Learned estimates of DFT results for materials that may not exist (not calculations).

Crystal & Symmetry & System & Theory & Remark & Result \\
\hline
Rb$_2$PdF$_6$ & Fm$\bar{3}$m & H interstitial defect & ML-r²SCAN with HSE06 band edges & further charges may be stable & acceptor ionization energy (0/-1) 3.92 eV \\
amorphous 83.7GeO$_2$·16.3Sc$_2$O$_3$ & - & - & ML-r²SCAN with HSE06's shift & a learned potential made the glass; this method failed a lab check & predicted optical band gap E$_g$ from the Tauc plot 4.75 eV \\
largely disordered ReRu/a-HfO$_2$ stack, with 7 interfacial O atoms per nm² & - & - & ML-r²SCAN & a learned potential made the glass & rigid work of separation 2.04 J/m^2 \\
crystalline ScZrN2 on amorphous Al2O3 with 2 O/nm² between them & - & - & ML-r²SCAN & a learned potential made the glass; this method failed a lab check & effective work function (EWF) 4.38 eV \\
C11H15Cl5OSe2 & P-1 & - & ML-r²SCAN+rVV10 & - & electron band mass 3.7 m_0 \\
CsTl$_2$Fe$_3$I$_3$Cl$_6$ & C2/c & - & ML-r²SCAN+U+rVV10 & - & electron band mass 17.0 m_0 \\
FrDySi$_4$Sn$_3$S$_{16}$ & Cc & - & ML-r²SCAN and r²SCAN+rVV10 & - & electronic dielectric constant 4.79 \\
MnHf(SO4)3 & R3c & - & ML-r²SCAN+U and HSE06 & - & total (electronic + ionic) dielectric constant 7.2 \\